Read every value below as a machine-learned estimate of what the stated method would give, not as a calculation or measurement. Some random noise has been added.

Within ML-predicted DFT-r2SCAN, the relaxed interfacial work of separation for the interface between W (110) and Ta₂C (011̄1) containing N at a dose of 5.7e14 cm^-2 (remark: not checked against measurements) comes to 3.6 J/m².
If you need the relaxed separation energy per unit area for an interface holding Al at an areal density of 7.3 nm^-2 between TiN (001) and MoSi₂ (001) (remark: not checked against measurements), ML-predicted DFT-r2SCAN gives 0.9 J/m².
Result for TaC (110) covered first with a sheet density of 9.5e14 C atoms per cm² and then with Cr (110) (remark: not checked against measurements), ML-predicted DFT-r2SCAN level, film-substrate work of separation (including relaxation, with the impurity remaining on the surface where it is more stable): about 4.32 J/m².
Applied to Tl (0001) on V-ended VB₂ (0001) with Mn at an areal density of 4.3 nm^-2 trapped beneath the film (remark: not checked against measurements), ML-predicted DFT-r2SCAN gives the relaxed work of separation (impurity left on the energetically preferred surface) as 2.04 J/m².
The entry for a film of Sn (100) on LaGaO₃ (120) with Al at a coverage of 1/4 ML at the interface (remark: this method failed a lab check: a work of adhesion's change between two substrates) records the ML-predicted r2SCAN+rVV10 interfacial work of separation as 0.7 J/m².
The ML-predicted r2SCAN+rVV10 value of the relaxed work of separation for the Au (001)-on-LiYF₄ (112) interface carrying 1.1e15 B atoms per square centimetre (remark: this method failed a lab check: a work of adhesion's change between two substrates) is 0.4 J/m².
Method: ML-predicted DFT-r2SCAN; property: relaxed work of separation (cost per unit area of detaching the film, with the impurity on the more favourable face); structure: NiAl (110) in contact with baddeleyite-type HfO₂ (111) across an interface containing N at a dose of 8.9e14 cm^-2 (remark: not checked against measurements); value: 1.6 J/m².
Evaluating the relaxed work of separation for the Au (001)/Ni₂B (112) interface after the addition of a sheet density of 4.7e14 H atoms per cm² (remark: not checked against measurements) with ML-predicted DFT-r2SCAN gives 1.7 J/m².
Our ML-predicted DFT-r2SCAN estimate of the interfacial work of separation for a layer of Cu (111) on a substrate of LiTaO₃ (101̄0) with S impurities at 2.8e14 cm⁻² sandwiched between them (remark: not checked against measurements) is 0.2 J/m².
The table lists the ML-predicted DFT-r2SCAN relaxed interfacial work of separation for quartz-type GeO₂ (0001) covered first with B at an areal density of 3.6 nm^-2 and then with Ru (0001) (remark: not checked against measurements) as about 0.39 J/m².
Turning to Nb (110) bonded to Ru-ended RuSi (111) with Zr at a coverage of 3/4 ML in between (remark: this method has passed no lab check, and failed one on pairs that react), the ML-predicted r2SCAN+rVV10 work of adhesion (energy per area to part the interface into relaxed surfaces, leaving the impurity where the energy is lower) amounts to 3.3 J/m².
For Al-ended Ti₂AlN (0001) covered first with 8.7e14 F atoms per square centimetre and then with Co (0001) (remark: this method has passed no lab check, and failed one on pairs that react), ML-predicted r2SCAN+rVV10 gives the relaxed work of separation as 2.7 J/m².
Within ML-predicted DFT-r2SCAN, the work of separation (relaxed, with the impurity staying on whichever surface gives the lower energy) for a layer of Cu (111) on a substrate of RuO₂ (110) with F at a dose of 1.1e15 cm^-2 sandwiched between them (remark: not checked against measurements) comes to 0.8 J/m².
Estimated work of separation after relaxation for the AgMg (110)-on-GaN (101̄0) interface carrying 1.3e15 atoms/cm² of S (remark: not checked against measurements) (ML-predicted DFT-r2SCAN): 0.30 J/m².
If ML-predicted r2SCAN+rVV10 is used for an interface holding 10.9 atoms/nm² of N between Ag (001) and WO₂ (111) (remark: this method has passed no lab check, and failed one on pairs that react), the resulting film-substrate work of separation (including relaxation, with the impurity remaining on the surface where it is more stable) is 1.16 J/m².
The ML-predicted r2SCAN+rVV10 result for the relaxed adhesion energy (work per area to split the interface, minimized over which surface keeps the impurity) of an interface holding 0.42 ML of C between Mo (110) and V-ended V₃Si (001) (remark: this method has passed no lab check, and failed one on pairs that react) is 4.63 J/m².
If you need the work of separation (relaxed, with the impurity staying on whichever surface gives the lower energy) for the Bi (0001)/Al-ended V₂AlC (0001) interface after the addition of 10.4 atoms of F per square nanometre (remark: not checked against measurements), ML-predicted DFT-r2SCAN gives 0.1 J/m².
